Surrogate-model predictions for possibly hypothetical materials.

Formula  Space group  System  Method  Remark  Result
amorphous Al89Ni11 oxide  -  -  ML-r²SCAN+rVV10  a learned potential made the glass  Young's modulus 159 GPa
Li4BiSbSe6  C2/c  (110) surface, from the bulk band edges  ML-HSE  -  ionization energy 5.64 eV
amorphous As80Si20 oxide  -  -  ML-r²SCAN+rVV10  a learned potential made the glass  Young's modulus 46.0 GPa
amorphous Ti85Ga8Si5P2  -  -  ML-r²SCAN  a learned potential made the glass; the modulus is about 15% above a fully relaxed glass's  Young's modulus 108 GPa